| Formula | Space group | System | Theory | Remark | Result |
|---|---|---|---|---|---|
| monolayer MoS2 on VS2 | - | - | ML-r2SCAN+rVV10 with HSE06 band edges | this method failed a lab check | n-type Schottky barrier height 1.34 eV |
| Cd4Nb2O9 | P-3c1, #165 | (0001)-oriented surface | ML-r2SCAN | - | VBM depth below vacuum 5.69 eV |
| Rb2Li2RhO4 | C2/m, #12 | - | ML-r2SCAN | - | hole mass 7.2 mₑ |
| Y4NbIn4Sb7O32 | I-4m2, #119 | - | ML-r2SCAN | - | electron band mass 0.37 mₑ |